Estimates for ideal, clean interfaces

* Al3Sc(111)/corundum-type Al2O3(0001) interface: ML-predicted r2SCAN+rVV10 (remark: this method failed a lab check: a work of adhesion's change between two substrates) work of separation 1.15 J/m²
* tetragonal Co2B(211) on top of rhombohedral Bi(01-12): ML-predicted r2SCAN+rVV10 work of separation 2.25 J/m²
* tetragonal Fe2B(001) on top of hexagonal Ti(0001): ML-predicted r2SCAN+rVV10 work of separation 5.58 J/m²
* trigonal ZrTe2(0001) on top of hexagonal YSi2(10-11): ML-predicted r2SCAN+rVV10 work of separation 0.49 J/m²
* cubic Au(100) on top of orthorhombic Ba5Sb4(100): ML-predicted r2SCAN+rVV10 (remark: this method failed a lab check: work of separation) work of separation 1.88 J/m²
* Cu(111)/RuB2(210) interface: ML-predicted r2SCAN+rVV10 (remark: this method has passed no lab check, and failed one on pairs that react) work of separation 3.05 J/m²
* W(110) on La2SiO5(100) (X1 oxyorthosilicate structure): ML-predicted r2SCAN+rVV10 (remark: this method failed a lab check: a work of adhesion's change between two substrates) work of separation 1.4 J/m²
* hexagonal CuS(0001) on top of tetragonal TiAl(101): ML-predicted r2SCAN+rVV10 work of separation 3.19 J/m²
* Ce(111)/Ca-terminated CaZrO3(010) interface: ML-predicted r2SCAN+rVV10 (remark: this method failed a lab check: a work of adhesion's change between two substrates) work of separation 1.35 J/m²
* I4/mmm TiAl3(001) on P4/mmm BaNb4O6(001): ML-predicted r2SCAN+rVV10 work of separation 1.96 J/m²
* Fm-3m KBr(100) on Immm Rb2PtS2(001): ML-predicted r2SCAN+rVV10 work of separation 0.31 J/m²
* orthorhombic TaIrTe4(001) on top of cubic BaSnO3(110): ML-predicted r2SCAN+rVV10 (remark: this method failed a lab check: work of separation) work of separation 0.44 J/m²
* hexagonal Y5Si3(10-10) on top of tetragonal TaO2(100): ML-predicted r2SCAN+rVV10 work of separation 2.2 J/m²
* cubic CaO(100) on top of orthorhombic Rb2S5(001): ML-predicted r2SCAN+rVV10 work of separation 0.39 J/m²
* tetragonal TaO2(100) on top of rhombohedral CaCO3(10-11): ML-predicted r2SCAN+rVV10 (remark: this method failed a lab check: work of separation) work of separation 0.87 J/m²
* tetragonal Zr2Ni(110) on top of orthorhombic FeAs2(001): ML-predicted r2SCAN+rVV10 (remark: this method failed a lab check: work of separation) work of separation 4.26 J/m²
* tetragonal Ca4As2O(103) on top of orthorhombic SrCaGe(100): ML-predicted r2SCAN+rVV10 work of separation 1.01 J/m²
* Ba(110)/ScB2(10−11) interface: ML-predicted r2SCAN+rVV10 (remark: this method has passed no lab check, and failed one on pairs that react) work of separation 1.55 J/m²
* monoclinic Pt5Se4(001) on top of rhombohedral NaScO2(10-14): ML-predicted r2SCAN+rVV10 (remark: this method failed a lab check: work of separation) work of separation 0.52 J/m²
* P213 PdGa(110) on Fm-3m Pt(100): ML-predicted r2SCAN+rVV10 work of separation 4.41 J/m²
* Fm-3m PtIn2(111) on Cmcm Hf3AlN(001): ML-predicted r2SCAN+rVV10 work of separation 2.21 J/m²
* cubic Co2MnGa(110) on top of rhombohedral MoS2(0001): ML-predicted r2SCAN+rVV10 (remark: this method failed a lab check: work of separation) work of separation 0.96 J/m²
* C2/m TaSb2(20-1) on Pnma Ru2Si(010): ML-predicted r2SCAN+rVV10 work of separation 2.39 J/m²
* cubic VN(100) on top of cubic CuI(100): ML-predicted r2SCAN+rVV10 (remark: this method failed a lab check: work of separation) work of separation 0.76 J/m²
* cubic MgSc2S4(110) on top of cubic SrZrO3(110): ML-predicted r2SCAN+rVV10 work of separation 1.33 J/m²
* tetragonal MoO2(101) on top of cubic DyH2(111): ML-predicted r2SCAN+rVV10 work of separation 2.61 J/m²
* Cmcm Pd3Te2(110) on I4/mmm In(110): ML-predicted r2SCAN+rVV10 work of separation 1.71 J/m²
* Al3Sc(111) on Nb2C(0001) (anti-CdI2 structure): ML-predicted r2SCAN+rVV10 (remark: this method has passed no lab check, and failed one on pairs that react) work of separation 3.86 J/m²
* cubic LuIr2(100) on top of cubic ZrB12(100): ML-predicted r2SCAN+rVV10 work of separation 4.87 J/m²
* orthorhombic ZrGe(010) on top of tetragonal TaRu(101): ML-predicted r2SCAN+rVV10 work of separation 3.54 J/m²
* Pm-3m LaSn3(100) on I4/m Ta4N5(001): ML-predicted r2SCAN+rVV10 work of separation 2.02 J/m²
* orthorhombic Rb2Se3(110) on top of orthorhombic InI(010): ML-predicted r2SCAN+rVV10 work of separation 0.26 J/m²